# Surrogate-model predictions for possibly hypothetical materials

With ML-r2SCAN+rVV10 shifted to the HSE06 gap, we obtain for AgTiP2S6 (C2) an absorption coefficient at 589 nm from direct transitions of 3.3 per μm.

With ML-r2SCAN+rVV10 shifted to the HSE06 gap, we obtain for F₁₅H₁₄Br₄O (Fddd) an absorption coefficient at 589 nm from direct transitions of 0.0 per μm.

With ML-r2SCAN shifted to the HSE06 gap+SOC, we obtain for BiAl₃(DyO₃)₄ (R32) an absorption coefficient at 589 nm from direct transitions of 0.0 per μm.

With ML-r2SCAN shifted to the HSE06 gap, we obtain for Cs₂Ba₂SrCeTa₂O₁₁ (P-1) an absorption coefficient at 589 nm from direct transitions of 0.0 per μm.

Calculations on Rb8Sb5PtAu3 (I422) with ML-r2SCAN+rVV10 shifted to the HSE06 gap yield an absorption coefficient at 589 nm from direct transitions of 18.6 per μm.

With ML-r2SCAN+rVV10 shifted to the HSE06 gap, we obtain for NbCl₅ (P4/n) an absorption coefficient at 589 nm from direct transitions of 0.0 per μm.

With ML-r2SCAN+U shifted to the HSE06 gap, we obtain for RbNaPdO₃ (P-1) an absorption coefficient at 589 nm from direct transitions of 0.0 per μm.

Calculations on Cs₂SrCeO₄ (R-3) with ML-r2SCAN shifted to the HSE06 gap yield an absorption coefficient at 589 nm from direct transitions of 0.0 per μm.